Estimated by a model fitted to DFT

We ran ML-estimated HSE06 hybrid DFT on a substitutional In impurity at the Si site complexed with a substitutional P impurity at the Si site in zinc-blende SiGe (ordered alloy structure) and found that its binding energy (positive if they attract) (In_Si(-1) + P_Si(+1) → In_Si–P_Si(0)) is 0.33 eV. We ran surrogate HSE06 hybrid DFT on a substitutional B impurity at the Be site complexed with a substitutional B impurity at the Be site in wurtzite beryllium oxide and found that its binding energy (positive if they attract) (B_Be(-1) + B_Be(-1) → B_Be–B_Be(-2)) is 1.24 eV. When Se on O's site next to Ta on Hf's site in HfO2 (Pca21) is calculated with ML-predicted HSE06 hybrid DFT, the binding energy (positive if they attract) (between neutral defects) is 0.52 eV. We ran ML-HSE06 hybrid DFT on a substitutional W impurity at the La site complexed with a Li interstitial defect in rhombohedral lanthanum aluminate and found that its binding energy (positive if they attract) (W_La(-2) + Li_i(+1) + e⁻ → W_La–Li_i(-2)) is 1.12 eV. When substitutional Mg complexed with substitutional Sc in diamond (carbon) is calculated with ML-HSE06 hybrid DFT, the binding energy (positive if they attract) (between neutral defects) is 6.42 eV. We ran surrogate HSE06 hybrid DFT on a substitutional Al impurity at the Zn site complexed with a substitutional Si impurity at the In site in IGZO (P2/m, #10) (ordered alloy structure) and found that its binding energy (positive if they attract) (Al_Zn(+1) + Si_In(+1) → Al_Zn–Si_In(+2)) is -0.19 eV. We ran ML-estimated HSE06 hybrid DFT on Br on N's site next to a vacancy of Al in wurtzite AlN (P63mc) and found that its binding energy (positive if they attract) (between neutral defects) is 8.72 eV. We ran ML-estimated HSE06 hybrid DFT on a substitutional Te impurity at the C site complexed with an O interstitial defect in 4H-silicon carbide (P63mc, #186) and found that its binding energy (positive if they attract) (Fermi level at the conduction band's bottom) is 0.81 eV. When a substitutional Sn impurity at the Ga site complexed with a Be interstitial defect in wurtzite gallium nitride is calculated with ML-HSE06 hybrid DFT, the binding energy (positive if they attract) (between neutral defects) is 0.06 eV. We ran ML-predicted HSE06 hybrid DFT on a substitutional Si impurity at the Zr site complexed with a Co interstitial defect in monoclinic zirconia and found that its binding energy (positive if they attract) (Si_Zr(0) + Co_i(+1) → Si_Zr–Co_i(+1)) is 0.94 eV. When a substitutional C impurity at the O site complexed with a H interstitial defect in rutile germanium dioxide is calculated with ML-estimated HSE06 hybrid DFT, the binding energy (positive if they attract) (C_O(-1) + H_i(+1) → C_O–H_i(0)) is 1.36 eV. When a substitutional C impurity at the W site complexed with a substitutional C impurity at the W site in 2H-tungsten disulfide is calculated with ML-estimated HSE06 hybrid DFT, the binding energy (positive if they attract) (between neutral defects) is 0.39 eV. We ran ML-predicted HSE06 hybrid DFT on Li on In's site next to interstitial H in bixbyite In2O3 (Ia-3) and found that its binding energy (positive if they attract) (Li_In(-2) + H_i(+1) → Li_In–H_i(-1)) is 1.56 eV. When a substitutional C impurity at the Ca site complexed with a H interstitial defect in cubic calcium fluoride is calculated with ML-HSE06 hybrid DFT, the binding energy (positive if they attract) (between neutral defects) is 3.13 eV. We ran estimated HSE06 hybrid DFT on a substitutional Ti impurity at the Zr site complexed with a substitutional Y impurity at the Hf site in HZO (Pc, #7) (ordered alloy structure) and found that its binding energy (positive if they attract) (Ti_Zr(+1) + Y_Hf(0) → Ti_Zr–Y_Hf(+1)) is 0.33 eV. When a substitutional Hf impurity at the Al site complexed with a substitutional Mo impurity at the Al site in alpha-alumina is calculated with ML-HSE06 hybrid DFT, the binding energy (positive if they attract) (Hf_Al(0) + Mo_Al(-1) → Hf_Al–Mo_Al(-1)) is 1.64 eV. We ran ML-HSE06 hybrid DFT on interstitial Cr next to interstitial O in diamond cubic Si (Fd-3m) and found that its binding energy (positive if they attract) (between neutral defects) is 0.55 eV. We ran ML-predicted HSE06 hybrid DFT on a substitutional O impurity at the P site complexed with a Fe interstitial defect in zinc-blende indium phosphide (F-43m, #216) and found that its binding energy (positive if they attract) (O_P(0) + Fe_i(0) → O_P–Fe_i(0)) is 0.56 eV. We ran ML-estimated HSE06 hybrid DFT on substitutional Bi complexed with substitutional O in diamond-cubic germanium (Fd-3m, #227) and found that its binding energy (positive if they attract) (Fermi level at mid-gap) is 1.23 eV. When a substitutional C impurity at the Si site complexed with a substitutional P impurity at the O site in α-quartz silica (P3221, #154) is calculated with ML-predicted HSE06 hybrid DFT, the binding energy (positive if they attract) (Fermi level at mid-gap) is 2.15 eV. We ran surrogate HSE06 hybrid DFT on O on N's site next to Sb on B's site in BN (F-43m) and found that its binding energy (positive if they attract) (O_N(0) + Sb_B(0) → O_N–Sb_B(0)) is 3 eV. When a substitutional Zr impurity at the Ga site complexed with a C interstitial defect in β-gallium oxide is calculated with estimated HSE06 hybrid DFT, the binding energy (positive if they attract) (Zr_Ga(+1) + C_i(0) → Zr_Ga–C_i(+1)) is 0.25 eV. We ran estimated HSE06 hybrid DFT on a substitutional Be impurity at the Zn site complexed with a Mn interstitial defect in wurtzite zinc oxide and found that its binding energy (positive if they attract) (between neutral defects) is 0.55 eV. When a substitutional Si impurity at the As site complexed with a F interstitial defect in ZB gallium arsenide is calculated with estimated HSE06 hybrid DFT, the binding energy (positive if they attract) (Fermi level at the valence band's top) is 0.92 eV.